Surrogate-model predictions

ML-predicted HSE06 gives Pd substituting for Si as a nearest neighbour of an interstitial Cl atom in silicon a binding energy, neutral complex from neutral partners of 1.47 eV. surrogate HSE06 predicts that a complex of Be on the Si sublattice and the Na_i defect at nearest-neighbour separation in zinc-blende SiGe (an ordered alloy) has an equilibrium binding energy at mid-gap of 0.81 eV. estimated HSE06 gives Zn on In's site next to a vacancy of Zn in crystalline InGaZnO4, with Ga and Zn ordered in rows (remark: shallow levels aren't counted) a transition level above valence band (-2/-3) of 1.64 eV. estimated HSE06 gives the nearest-neighbour pair of W substituting for Hf and the B_Hf substitutional defect in monoclinic HfO2 (remark: shallow levels aren't counted) a location of ε(+3/+2) above the valence band edge of 0.23 eV. ML-HSE06 predicts that As on O's site next to Mn on Al's site in sapphire (Al2O3) (remark: shallow levels aren't counted) has an energy of the +2/+1 transition below the conduction band bottom of 6.22 eV. ML-HSE06 gives the W-on-Ga substitution in the first coordination shell of Cu on the Ga sublattice in zinc-blende GaAs (F-43m) (remark: shallow levels aren't counted) an energy of the 0/-1 transition above the valence band top of 0.78 eV. ML-HSE06 predicts that the Sc-on-Si substitution with Be at a site normally held by Si as its nearest neighbour in orthorhombic Si2N2O (remark: shallow levels aren't counted) has a +1/0 thermodynamic level below the CBM of 6.45 eV. surrogate HSE06 gives the +2 state of the Zr interstitial in SiC (4H) a hopping barrier for long-range diffusion of 2.37 eV. ML-estimated HSE06 predicts that interstitial Cu beside interstitial Cl in wurtzite BeO (P63mc) has a pair binding energy at total charge 0 of 1.87 eV. ML-estimated HSE06 predicts that a Ge_Ti substitution paired with Nb on the Ti site in rutile TiO2 has a stabilization energy of the pair in Ge_Ti(0) + Nb_Ti(+1) → Ge_Ti–Nb_Ti(+1) of -0.02 eV. ML-predicted r2SCAN predicts that mobile interstitial Ag [+2] in Ga2O3 (C2/m) (β-phase) has an activation energy for migration of 0.29 eV. ML-estimated HSE06 predicts that a nearest-neighbor pair of an extra, interstitial Mn atom and Ti in place of one La atom in hexagonal La2O3 (P-3m1) has a complex binding energy for total charge +6 of 0.52 eV. estimated HSE06 predicts that the first-neighbour pair formed by substitutional Sr on the La site and a single Ta atom replacing La in rhombohedral LaAlO3 (remark: shallow levels aren't counted) has a -1/-2 thermodynamic level (from VBM) of 5.2 eV. surrogate HSE06 predicts that a complex of As replacing a Ge atom and a Cr atom at an interstitial site in germanium (remark: shallow levels aren't counted) has a location of ε(+2/+1) above the valence band edge of 0.3 eV. ML-estimated HSE06 gives a nearest-neighbor pair of Ti replacing a Zr atom and Li replacing a Zr atom in m-ZrO2 a binding energy (positive if they attract) (Fermi level at the conduction band's bottom) of -0.5 eV. ML-predicted r2SCAN gives Si_i^+2 in Cu2O (Pn-3m) (cuprite) a migration energy of 0.75 eV.